Approximate values from a learned model for real and hypothetical materials (not first-principles results):

With ML-r2SCAN+rVV10, we obtain for Na5AgP6O18 (space group P1) a bulk modulus of 45 GPa.
With ML-r2SCAN+rVV10, we obtain for Sr3CuSbIr2 (space group P3) an estimated band gap of 0.0 eV.
Calculations on K2LiCoF6 (010) (space group Immm) with ML-r2SCAN+U yield a surface energy per unit area of 0.4 J/m2.
With ML-r2SCAN on a learned potential's paths, we obtain for Ni migration by the interstitial mechanism in Ni2NbSb (space group P63/mmc) (path: the easiest) an Em of 1.0 eV.
Calculations on amorphous Cr–B–N (47 at.% Cr, 31 at.% B and 22 at.% N) with ML-r2SCAN (remark: a learned potential made the glass) yield a volumetric mass density of 5.8 g/cc.
With ML-r2SCAN, we obtain for amorphous Fe–Ta–Si–P (47 at.% Fe, 4 at.% Ta, 33 at.% Si and 16 at.% P) (remark: a learned potential made the glass) a formation energy E_f of -0.1 eV atom⁻¹.
Calculations on monolayer Bi2Te3 on HfN(100) with ML-r2SCAN+rVV10 with HSE06 band edges (remark: this method failed a lab check) yield an n-type barrier height of -0.9 eV.
Calculations on Bi2Se (space group P-3m1) with ML-r2SCAN+rVV10 (remark: without LO-TO splitting) yield a highest Γ-point phonon frequency of 149 cm⁻¹.
With ML-r2SCAN+rVV10, we obtain for Sc4BiTe2 (space group P63/mmc) a G of 37 GPa.
With ML-r2SCAN+rVV10 with HSE06 band edges, we obtain for P63/mmc Ti2GaC(0001) on Pmc21 InGaN2(010) [wurtzite (10-10)] (remark: this method failed a lab check) an n-type barrier height of -0.1 eV.
Calculations on Ba4PtZn3 (space group Pmm2) with ML-r2SCAN yield an electrical resistivity at 300 K of 81 μΩ cm.
Calculations on the GaAs1−xSbx (x = 0.3125)/Si1−xGex (x = 0.125) heterojunction, (110) orientation, at the in-plane lattice constant of Ge with ML-HSE06+SOC (remark: this method failed a lab check) yield a VBO (first layer relative to the second layer) of 0.5 eV.
With ML-HSE06, we obtain for Cr2WO6 (space group C2/m) a high-frequency relative permittivity of 5.6.
With ML-r2SCAN+rVV10, we obtain for C6H3O2NF2 (space group P-1) an electron effective mass of 6 m₀.
Calculations on Pb and Hf on each other's sites in HfPb2 (space group Fddd) (charge: 0) with ML-r2SCAN yield a ΔE for site exchange of a nearby atom pair of 2.0 eV.
Calculations on the WSi2 (110)–Pb (111) interface with ML-r2SCAN+rVV10 (remark: this method failed a lab check) yield a separation work of 1.5 J/m2.
Calculations on LiVO3 (101) (space group Pnma) with ML-r2SCAN+rVV10 yield an ionization energy of 7.9 eV.
With ML-RPBE, we obtain for Mg2IrZn (100) (space group F-43m) a RPBE adsorption energy of H of -0.3 eV.
With ML-r2SCAN with hybrid band edges, we obtain for amorphous Er0.7B0.3O1.5 on monolayer WSe2 (remark: a learned potential made the glass; this method failed a lab check; 4f levels left out) a ΔEc (insulator relative to the semiconductor) of 2.6 eV.
Calculations on Zn5In2Te8 (space group I-4m2) with ML-r2SCAN+rVV10 yield an isotropic average of the lattice thermal conductivity tensor at 300 K without isotopic disorder (phonon Boltzmann equation, r2SCAN meta-GGA) of 5 W/mK.
Calculations on the BiOCl (001)–Cr (110) interface with ML-r2SCAN+rVV10 (remark: this method failed a lab check) yield a separation work of 0.8 J/m2.
With an ML model of a dielectric-dependent hybrid+SOC, we obtain for the La0.5Y0.5Al0.75Sc0.25O3/NaSbO3 heterojunction, (001) orientation, at the in-plane lattice constant of Sr0.5Pb0.5SnO3 (remark: this method failed a lab check) a VBO (first layer relative to the second layer) of 0.4 eV.
Calculations on the In0.125Al0.875As0.25Sb0.75/AlAs1−xSbx (x = 0.8125) heterojunction, (001) orientation, at the in-plane lattice constant of GaSb with ML-HSE06+SOC (remark: this method failed a lab check) yield a CBO (second layer relative to the first layer) of 0.0 eV.
With ML-r2SCAN+rVV10, we obtain for the PdSi (011)–Cu (001) interface (remark: this method failed a lab check) a separation work of 2.9 J/m2.
With ML-PBEsol, we obtain for BaV2As2 (space group I4/mmm) an electrical resistivity at 300 K of 58 μΩ cm.
With ML-r2SCAN, we obtain for ScSe2 (100) (space group Pnnm) a surface energy per unit area of 0.5 J/m2.
Calculations on Ta2Te2O11 (space group P21/c) with ML-r2SCAN yield an estimated band gap of 2.7 eV.
With ML-r2SCAN+rVV10, quasi-harmonic to first order, we obtain for InSCl (space group P21/c) a mean linear thermal expansion coefficient at 300 K from r2SCAN of 22 ppm/°C.
Calculations on CeSF (space group Pnma) with ML-HSE06 yield an estimated band gap of 2.8 eV.
With ML-r2SCAN+rVV10, we obtain for La2TiO4S (001) (space group P4/mmm) a surface energy per unit area of 0.8 J/m2.
With ML-r2SCAN, we obtain for Mg3Ir (space group Pm-3m) a formation energy of -0.3 eV atom⁻¹.
With ML-HSE06, we obtain for C13H10Cl5NO (space group P-1) a high-frequency relative permittivity of 2.8.